Estimates from a network trained on simulations for real and hypothetical materials (not first-principles results).

We ran ML-r2SCAN+rVV10 with HSE06 band edges on a film of cubic ZnSe2(110) on cubic Ge(111), lattice match 2 and found that its band offset VBM(ZnSe2) − VBM(Ge) is -0.77 eV. When Cr8Cu3Fe3Mn2Sc8 [P1, #1] is calculated with ML-DFT (r2SCAN), the plasma energy is 1.57 eV.